Surrogate-model predictions

| Crystal | Functional | Remark | Work of separation [J/m²] |
|---|---|---|---|
| P63/mmc PtSn(10-11) with a P-6m2 tungsten mononitride (10-10) overlayer | ML-r2SCAN+rVV10 | - | 1.38 |
| Fm-3m sodium chloride (110) with a P4/mmm TiAlN2(001) [rock salt (100)] overlayer | ML-r2SCAN+rVV10 | this method failed a lab check: work of separation | 0.57 |
| film of indium(101) on Li-terminated lithium aluminate (101) (γ-LiAlO2 structure) | ML-r2SCAN+rVV10 | this method failed a lab check: a work of adhesion's change between two substrates | 0.5 |
| R3m NiS(02-21) on P-3m1 Co2AlSi2(01-11) | ML-r2SCAN+rVV10 | - | 2.25 |
| P63/mmc technetium(10-10) with a R-3m molybdenum diboride (10-11) overlayer | ML-r2SCAN+rVV10 | - | 5.11 |
| F-43m TmNiSb(110) with a Fm-3m xenon(111) overlayer | ML-r2SCAN+rVV10 | - | 0.3 |
| Rh(111) on ZrO2(001) (baddeleyite structure) | ML-r2SCAN+rVV10 | this method failed a lab check: a work of adhesion's change between two substrates | 1.63 |
| Pm-3m Ti3AlN(111) with a Fm-3m gold(111) overlayer | ML-r2SCAN+rVV10 | - | 3.89 |
| Fd-3m carbon(100) with a P-4m2 InGaSb2(100) [zincblende (110)] overlayer | ML-r2SCAN+rVV10 | - | 3.47 |
| F-43m LiAlGe(110) with a Pnma chrome carbide (001) overlayer | ML-r2SCAN+rVV10 | this method failed a lab check: work of separation | 2.66 |
| Pbcn W2C(010) on I41/amd TiO2(101) | ML-r2SCAN+rVV10 | this method failed a lab check: work of separation | 2.39 |
| P63/mmc PtSb(10-11) on I41/a SrAu2O4(112) | ML-r2SCAN+rVV10 | this method failed a lab check: work of separation | 1.95 |
| P4/mmm FePt(100) on Cmcm HfSi2(010) | ML-r2SCAN+rVV10 | - | 5.12 |
| Im-3m tungsten(100) with a Ccce AuSn4(001) overlayer | ML-r2SCAN+rVV10 | - | 3.25 |
| Fm-3m Co2MnSi(211) on P4/nmm SnO(001) | ML-r2SCAN+rVV10 | this method failed a lab check: work of separation | 1.33 |
| P6222 niobium digermanide (10-10) with a P63/m Nb3Se4(10-10) overlayer | ML-r2SCAN+rVV10 | - | 2.14 |
| P4/nmm calcium hydride bromide (001) with a Pmmn Cu3Sn(001) overlayer | ML-r2SCAN+rVV10 | this method failed a lab check: work of separation | 0.23 |
| film of CuAu(101) on SrVO3(110) (cubic perovskite structure) | ML-r2SCAN+rVV10 | this method has passed no lab check, and failed one on pairs that react | 0.87 |
| Fm-3m silver(111) with a Pm-3m yttrium hexaboride (111) overlayer | ML-r2SCAN+rVV10 | - | 1.65 |
| I4/mcm ditantalum boride (101) with a P42/mnm tantalum dioxide (101) overlayer | ML-r2SCAN+rVV10 | - | 3.27 |
| Fm-3m magnesium oxide (100) with a Fm-3m neodymium monosulfide (100) overlayer | ML-r2SCAN+rVV10 | this method failed a lab check: work of separation | 0.71 |
| Pm-3m MgAg(111) on Pm-3m LuMg(111) | ML-r2SCAN+rVV10 | - | 2.52 |
| P63/mmc NiAs(10-10) on Fm-3m BaO(100) | ML-r2SCAN+rVV10 | this method failed a lab check: work of separation | 0.72 |
| P63/mmc Ta4AlC3(0001) on Cmc21 Si2N2O(110) | ML-r2SCAN+rVV10 | this method failed a lab check: work of separation | 2.54 |